Estimates for ideal, clean interfaces

At the ML-estimated r2SCAN+rVV10 level, a film of hexagonal VB<sub>2</sub>(10-11) on orthorhombic CoGe<sub>2</sub>(201) shows a work per unit area to separate the interface into two free surfaces of 2.85 J/m^2. According to ML-estimated r2SCAN+rVV10, a film of pyrite-type PdSb<sub>2</sub>(111) on hexagonal LaZn<sub>5</sub>(0001) has a work per unit area to separate the interface into two free surfaces of 2.28 J/m^2. At the ML-estimated r2SCAN+rVV10 level, a film of tetragonal ZnGa<sub>2</sub>Te<sub>4</sub>(100) on h-YInO<sub>3</sub>(10-10) shows a work per unit area to separate the interface into two free surfaces of 0.37 J/m^2. According to ML-estimated r2SCAN+rVV10, a film of cubic HfO<sub>2</sub>(111) on rhombohedral GeSb<sub>2</sub>Te<sub>4</sub>(0001) has a work per unit area to separate the interface into two free surfaces of 0.35 J/m^2. According to ML-estimated r2SCAN+rVV10, P63/mmc NbSe2(0001) on P63/mmc Ti2AlN(10-10) has a work per unit area to separate the interface into two free surfaces of 1.36 J/m^2. At the ML-estimated r2SCAN+rVV10 level, a film of hexagonal Nb<sub>4</sub>AlC<sub>3</sub>(0001) on cubic LuPd(110) shows a work per unit area to separate the interface into two free surfaces of 3.3 J/m^2. At the ML-estimated r2SCAN+rVV10 level, a film of D88 Ti<sub>5</sub>Si<sub>3</sub>(10-11) on α-Ta(110) shows a work per unit area to separate the interface into two free surfaces of 4.22 J/m^2. According to ML-estimated r2SCAN+rVV10, a film of rhombohedral Ni<sub>3</sub>Se<sub>2</sub>(11-20) on cubic LaPd<sub>3</sub>(111) has a work per unit area to separate the interface into two free surfaces of 2.76 J/m^2. At the ML-estimated r2SCAN+rVV10 level, a film of orthorhombic PtSi(011) on tetragonal Hf<sub>3</sub>Si<sub>2</sub>(100) shows a work per unit area to separate the interface into two free surfaces of 3.34 J/m^2. At the ML-estimated r2SCAN+rVV10 level, a film of monoclinic NbAs<sub>2</sub>(001) on hexagonal YCu<sub>5</sub>(11-21) shows a work per unit area to separate the interface into two free surfaces of 2.87 J/m^2. At the ML-estimated r2SCAN+rVV10 level, P4/mmm FeNi(001) on P42/mnm MoO2(001) shows a work per unit area to separate the interface into two free surfaces of 2.68 J/m^2. According to ML-estimated r2SCAN+rVV10, Ag(111) in contact with MoC(10−11) (remark: this method has passed no lab check, and failed one on pairs that react) has a reversible work per unit area to separate the interface into two free surfaces of 2.35 J/m^2. According to ML-estimated r2SCAN+rVV10, a film of cubic LaPt<sub>2</sub>(100) on β-WP<sub>2</sub>(021) has a work per unit area to separate the interface into two free surfaces of 2.78 J/m^2. According to ML-estimated r2SCAN+rVV10, a film of tetragonal Ti<sub>2</sub>N(110) on cubic NbC(100) has a work per unit area to separate the interface into two free surfaces of 3.39 J/m^2. At the ML-estimated r2SCAN+rVV10 level, W(110) in contact with CaMoO<sub>4</sub>(001) (remark: this method failed a lab check: a work of adhesion's change between two substrates) shows a reversible work per unit area to separate the interface into two free surfaces of 1.63 J/m^2. According to ML-estimated r2SCAN+rVV10, a film of fcc Rh(111) on orthorhombic TcP<sub>3</sub>(100) (remark: this method failed a lab check: work of separation) has a work per unit area to separate the interface into two free surfaces of 3.68 J/m^2. At the ML-estimated r2SCAN+rVV10 level, a film of bcc K(110) on tetragonal CuGaS<sub>2</sub>(110) (remark: this method failed a lab check: work of separation) shows a work per unit area to separate the interface into two free surfaces of 1.35 J/m^2. According to ML-estimated r2SCAN+rVV10, a film of cubic Ca<sub>3</sub>SnO(110) on cubic BAs(110) has a work per unit area to separate the interface into two free surfaces of 1.06 J/m^2. At the ML-estimated r2SCAN+rVV10 level, a film of orthorhombic Cu<sub>3</sub>Sn(001) on fcc Pt(111) shows a work per unit area to separate the interface into two free surfaces of 3.28 J/m^2. At the ML-estimated r2SCAN+rVV10 level, Pnma PtGe(011) on P42/mnm TaO2(100) shows a work per unit area to separate the interface into two free surfaces of 0.65 J/m^2. According to ML-estimated r2SCAN+rVV10, a film of hexagonal VB<sub>2</sub>(10-11) on MAX-phase Ti<sub>2</sub>GaN(0001) has a work per unit area to separate the interface into two free surfaces of 4.96 J/m^2. At the ML-estimated r2SCAN+rVV10 level, a film of tetragonal SrS<sub>2</sub>(112) on tetragonal AlInAs<sub>2</sub>(100) [zincblende (110)] shows a work per unit area to separate the interface into two free surfaces of 1.16 J/m^2. At the ML-estimated r2SCAN+rVV10 level, a film of monoclinic Nb<sub>2</sub>Se(001) on rhombohedral LiPb(11-20) shows a work per unit area to separate the interface into two free surfaces of 0.84 J/m^2. At the ML-estimated r2SCAN+rVV10 level, a film of L12 CuAu<sub>3</sub>(111) on cubic ScAl<sub>3</sub>(110) shows a work per unit area to separate the interface into two free surfaces of 3.03 J/m^2. According to ML-estimated r2SCAN+rVV10, a film of face-centered cubic Ag(110) on orthorhombic Nb<sub>2</sub>B<sub>3</sub>(010) has a work per unit area to separate the interface into two free surfaces of 2.57 J/m^2. At the ML-estimated r2SCAN+rVV10 level, a film of tetragonal FeNi(100) on monoclinic NbSb<sub>2</sub>(10-1) shows a work per unit area to separate the interface into two free surfaces of 2.36 J/m^2. According to ML-estimated r2SCAN+rVV10, a film of tetragonal CoPt(001) on monoclinic NbTe<sub>2</sub>(20-1) has a work per unit area to separate the interface into two free surfaces of 1.64 J/m^2. According to ML-estimated r2SCAN+rVV10, a film of hexagonal Ru<sub>7</sub>B<sub>3</sub>(0001) on rhombohedral BiI<sub>3</sub>(0001) (remark: this method failed a lab check: work of separation) has a work per unit area to separate the interface into two free surfaces of 1.34 J/m^2. At the ML-estimated r2SCAN+rVV10 level, a film of InSe(0001) [P6<sub>3</sub>/mmc] on trigonal La<sub>2</sub>O<sub>2</sub>Se(0001) shows a work per unit area to separate the interface into two free surfaces of 0.43 J/m^2. According to ML-estimated r2SCAN+rVV10, a film of hexagonal Ru<sub>2</sub>B<sub>3</sub>(10-12) on orthorhombic AlO<sub>2</sub>H(100) (remark: this method failed a lab check: work of separation) has a work per unit area to separate the interface into two free surfaces of 1.03 J/m^2. According to ML-estimated r2SCAN+rVV10, a film of orthorhombic YGe(010) on hexagonal MnSb(10-10) has a work per unit area to separate the interface into two free surfaces of 1.72 J/m^2. At the ML-estimated r2SCAN+rVV10 level, Fm-3m Tl2PtCl6(110) on F-43m Li2AgSb(100) shows a work per unit area to separate the interface into two free surfaces of 1.14 J/m^2.